Formula  Space group  Method  Resistivity–mean free path product along the worst axis [×10⁻¹⁶ Ω m²]
Ga2MnNi2  #12  ML-r²SCAN  18.7
PdRuV2  #123  ML-r²SCAN  14.0
BaSrBi4Sb12  Pmmm  ML-r²SCAN+rVV10  55
Ni3Pr4Zn  #25  ML-r²SCAN  28.6
Ni2Pd4Sr  #139  ML-r²SCAN  17.2
Pu5Sn2  R-3m  ML-r²SCAN  41.9
MnSbZr  #11  ML-r²SCAN  51
MgPtSr  #74  ML-r²SCAN  24.3
Pt2GaBi2  P21/m  ML-r²SCAN  29.5
Au3HPrRu3Zn7  #167  ML-r²SCAN  27.7
As20Ce3Fe41Sb6  #189  ML-r²SCAN  71
Al7Ca14ErGa  #189  ML-r²SCAN  68
Ba9In6Li3Si7  #160  ML-r²SCAN  237
TaPd2Ga3  P21/m  ML-r²SCAN+rVV10  36.4
Hf5NbSi3  #193  ML-r²SCAN  34.7
Ca2MoNiPt11Sn3  #115  ML-r²SCAN  52
Ag8BaIn4  #38  ML-r²SCAN  21.6
GaLa2PdSn2  #187  ML-r²SCAN  59
CaGe2La  #141  ML-r²SCAN  72
AlCr4Mn8Zn3  #191  ML-r²SCAN  28.4
AlPt6ScY6  #156  ML-r²SCAN  33.4
LaP3Pt  #107  ML-r²SCAN  58
CuN8U2Yb  #13  ML-r²SCAN  160
AlCr2Mn2Mo4V5  #174  ML-r²SCAN  27.4
Ca2MgPd5  #139  ML-r²SCAN  21.1
Ta3C2S2  P-3m1  ML-r²SCAN  226
Ga9Rh2Sc3  #71  ML-r²SCAN  40.0
Ga3Ir2La2  #12  ML-r²SCAN  23.2
Sr2LaRh3  Cm  ML-r²SCAN  47.4
Ba2Ru6ZnSn  C2/m  ML-r²SCAN  85
GeV12Zn3  #47  ML-r²SCAN  28.0
LaPdSn2  #63  ML-r²SCAN  33.2